# Output of a DFT surrogate for known or invented materials

Within ML-r2SCAN meta-GGA, LaAl8Co5Ir2 in Cmmm, No. 65 is found to have a mean linear CTE at 300 K of 8.9 10⁻⁶/K.
Sc2Ta6MoSn3 in Cccm, No. 66 was studied in ML-r2SCAN meta-GGA, where its bulk modulus equals 144 GPa.
P0.7Ta0.3O2.35 on 4H-SiC was studied in ML-r2SCAN with hybrid band edges (remark: a learned potential made the glass; this method failed a lab check), where its conduction band offset (P0.7Ta0.3O2.35 minus 4H-SiC) equals 2.57 eV.
RaCr4Cd2NiS10 in Imm2, No. 44 was studied in ML-r2SCAN meta-GGA, where its rigidity modulus equals 32.1 GPa.
Within ML-r2SCAN+rVV10, Ba5PdTi4O14 in Pmn21, No. 31 is found to have a bulk modulus of 126 GPa.
Within an ML model of the study of adsorption in HSE06 (starting from r2SCAN's structures), NaCa2C6S2(10-17) in R3m, No. 160 is found to have an E_ad of O using HSE06 of 0.23 eV.
Within ML-r2SCAN+rVV10, CaZnF4 (001) on a Ba4Sb2O (001) substrate (remark: this method failed a lab check) is found to have a work of interfacial separation of 0.85 J/m².
Within ML-r2SCAN+rVV10, Ru (0001) on HfSi2 (111) (remark: this method failed a lab check) is found to have a work of separation (WoS) of 4.33 J/m².